{"compound": "a-SiBYON (29.4 at.% Si, 7.9 at.% B, 2.4 at.% Y, 32.6 at.% O and 27.7 at.% N)", "method": "ML-r²SCAN", "remark": "a learned potential made the glass", "static relative permittivity": 6.36}
{"compound": "AlGaAs (12.5% Al)/In₀.₄₃₇₅Al₀.₁₂₅Ga₀.₄₃₇₅P (substrate: GaAs(001))", "method": "ML-HSE06+SOC", "remark": "this method failed a lab check", "VBO (Al₀.₁₂₅Ga₀.₈₇₅As relative to In₀.₄₃₇₅Al₀.₁₂₅Ga₀.₄₃₇₅P) [eV]": 0.47}
{"compound": "NaClF2", "space_group": "R-3m", "method": "ML-r²SCAN", "mh* [m_e]": 4.1}
{"compound": "K₂CdPb", "space_group": "Cmcm, No. 63", "method": "ML-HSE06", "predicted electronic band gap [eV]": 0.19}
{"compound": "Rb2AgNbSe4", "space_group": "Fddd", "method": "ML-r2SCAN+rVV10", "mh* [m_e]": 1.52}
{"compound": "Fr₄O", "space_group": "I4₁/amd, No. 141", "system": "(312) face", "method": "ML-r2SCAN+rVV10", "E_surf [J m-2]": 0.12}
{"compound": "Nb₃Ni", "space_group": "Immm, No. 71", "system": "(010) face", "method": "ML-r²SCAN", "work function Φ [eV]": 4.42}
{"compound": "P4/mmm Sr2Nb5O9(001) on Pmc21 AlGaN2(010) [wurtzite (10-10)]", "method": "ML-r2SCAN+rVV10 with HSE06 band edges", "remark": "this method failed a lab check", "Schottky barrier Φn [eV]": 1.63}
{"compound": "Ni₁₆CoSi₇O₃₂", "space_group": "P1, No. 1", "system": "(011) face, from the bulk band edges", "method": "ML-r2SCAN+U", "IP [eV]": 6.19}
{"compound": "Sc4SiS2", "space_group": "C2/m", "method": "ML-r²SCAN", "modulus of rigidity [GPa]": 48.7}
{"compound": "MoPt3Si2", "space_group": "P4/mmm", "method": "ML-r²SCAN", "modulus of rigidity [GPa]": 97}
{"compound": "amorphous hafnium yttrium oxide (Hf₀.₇₉Y₀.₂₁O₁.₈₉₅)", "method": "ML-r2SCAN with HSE06's shift", "remark": "a learned potential made the glass; this method failed a lab check", "predicted Tauc-plot optical bandgap [eV]": 5.50}
{"compound": "Ac6Gd2MnPdO17", "space_group": "P1", "system": "Mn and Gd on each other's sites, charge: 0", "method": "ML-r²SCAN", "close anti-site pair energy [eV]": 1.82}
{"compound": "AlIr₂Ga₃", "space_group": "P-6m2, No. 187", "method": "ML-r²SCAN", "formation energy [eV/atom]": -0.52}
{"compound": "Pnma Sb2S3(100) on Fd-3m Lu2Sn2O7(110)", "method": "ML-r2SCAN+rVV10", "remark": "this method failed a lab check", "interface separation energy [J m-2]": 0.57}
{"compound": "Cu4Ga3Sb", "space_group": "Im-3m", "system": "neutral Cu vacancy, Cu-rich", "method": "ML-r²SCAN", "formation energy [eV]": -0.50}
{"compound": "Y5Co4Ru", "space_group": "P4/mmm", "method": "ML-r²SCAN", "modulus of rigidity [GPa]": 48.3}
{"compound": "Li₂PdGa", "space_group": "F-43m, No. 216", "system": "neutral gallium monovacancy (V_Ga), Ga-rich", "method": "ML-r²SCAN", "formation energy [eV]": 1.84}
{"compound": "tetragonal Zr₃Si(100)/cubic cobalt disilicide (110) junction", "method": "ML-r2SCAN+rVV10", "remark": "this method failed a lab check", "interface separation energy [J m-2]": 3.86}
{"compound": "Sc₇Cu₇SiSe₇O₉", "space_group": "P2₁/c, No. 14", "method": "ML-r²SCAN", "static relative permittivity": 22.8}
{"compound": "InGaAs (81.25% In)/In₀.₁₈₇₅Al₀.₃₁₂₅Ga₀.₅As (substrate: InP(001))", "method": "ML-HSE06+SOC", "remark": "this method failed a lab check", "VBO (In₀.₈₁₂₅Ga₀.₁₈₇₅As relative to In₀.₁₈₇₅Al₀.₃₁₂₅Ga₀.₅As) [eV]": 0.14}
{"compound": "NaAl₃O₆H₂", "space_group": "R-3m, No. 166", "method": "ML-r²SCAN", "formation energy [eV/atom]": -2.63}
{"compound": "Mg₂P₂Se₆", "space_group": "C2/m, No. 12", "method": "ML-HSE06", "predicted electronic band gap [eV]": 2.88}
{"compound": "Bi₃Co gate electrode on a-ZrO₂, with 2 O/nm² at the interface", "method": "ML-r²SCAN", "remark": "a learned potential made the glass; this method failed a lab check", "eWF [eV]": 4.57}